To the reader: each result here is what a machine-learned model estimates the named functional would give, not a calculation or measurement. Some random noise has been added.

Our ML-r2SCAN estimate of the work of separation after relaxation for the In(101)/La-ended La2SiO5(010) (X1 oxyorthosilicate structure) junction incorporating C at 10.5 atoms per nm² (remark: not checked against measurements) is 0.1 J/m2.
Estimated impurity-modified work of separation for YF3(010) (β-YF3 structure) covered first with 6.0 atoms/nm² of N and then with Nb(110) (remark: not checked against measurements) (ML-r2SCAN): 0.8 J/m2.
With exchange and correlation described by ML-r2SCAN, the work of separation (relaxed separated slabs minus the joined interface, per unit area, with the impurity on its preferred side) for the Sn(100)/litharge-type SnO(001) interface with 1.4e15 P atoms per square centimetre (remark: not checked against measurements) is about 0.1 J/m².
Estimated relaxed separation work for the CuAu(101)/Ti-ended aluminium diboride-type TiB2(0001) interface with C at a dose of 1.3e15 cm^-2 (remark: this method has passed no lab check, and failed one on pairs that react) (ML-r2SCAN+rVV10): 2.2 J/m².
Using ML-r2SCAN, we find that the film-substrate work of separation (including relaxation, with the impurity remaining on the surface where it is more stable) for Fe(110)/Co-ended FeSi-type CoSi(111) with 4.5 atoms/nm² of H between film and substrate (remark: not checked against measurements) is 4.2 J/m².
As for a film of Al3Sc(111) on C54-type TiSi2(111) with 4.5e14 atoms/cm² of B at the interface (remark: this method has passed no lab check, and failed one on pairs that react), the relaxed work of separation with ML-r2SCAN+rVV10 comes out at 2.4 J/m2.
For MgF2(110) (rutile structure) covered first with a sheet density of 5.9e14 S atoms per cm² and then with Ga(010) (remark: not checked against measurements), ML-r2SCAN gives the interfacial work of separation as 0.16 J/m2.
Checked the ML-r2SCAN+rVV10 work of separation (relaxed separated slabs minus the joined interface, per unit area, with the impurity on its preferred side) for CaF2(111) (fluorite structure) coated with Rh(001), with P at an areal density of 3.0 nm^-2 at the boundary (remark: this method failed a lab check: a work of adhesion's change between two substrates) and got 0.4 J/m2.
When RuAl(110) deposited over Cl at 11.6 atoms per nm² on YB2(10-11) (aluminium diboride structure) (remark: this method has passed no lab check, and failed one on pairs that react) is treated with ML-r2SCAN+rVV10, the relaxed work of separation is 0.71 J/m2.
At the ML-r2SCAN+rVV10 level, the relaxed adhesion energy (work per area to split the interface, minimized over which surface keeps the impurity) for the Pb(001)-on-Sn-ended 211 MAX-type Zr2SnC(0001) interface carrying 1/3 ML of C (remark: this method has passed no lab check, and failed one on pairs that react) is about 0.75 J/m².
